Neural-network predictions (not calculations).

At the ML-r²SCAN+rVV10 level, BiLa₂O in P4/mmm, tetragonal shows an enthalpy of formation of -2.2 eV per atom.
At the ML-r²SCAN with HSE06 band edges level, Fe3Pt on GaAs(001) (remark: this method failed a lab check) shows a φ_Bn of 0.7 eV.
According to ML-DFT (r2SCAN), TiSrGe₂O₇ in C2, monoclinic has a m_h* of 3.2 m0.
At the ML-DFT (r2SCAN) level, Rh₇VFe₈ in Pm3̄m, cubic shows a G-modulus of 78 GPa.